Q: What does ML-DFT-r2SCAN give for Sc3Mo3Ge2Si (P-62m)?
A: The electrical resistivity at 300 K is 112 uOhm cm.

Task: estimate the ML-r2SCAN+rVV10 result for hexagonal ZnO (10-10) on a rhombohedral Ba3W2O9 (11-20) substrate (remark: this method failed a lab check).
Answer: work of separation 0.92 J/m^2

Q: What does ML-r2SCAN+rVV10 and HSE06 give for Mg3In2F8 (No. 12)?
A: The electronic part of the relative permittivity (εel) is 2.59.

Task: estimate the ML-DFT-r2SCAN result for NaZn3F7 (C2/c).
Answer: B0 76 GPa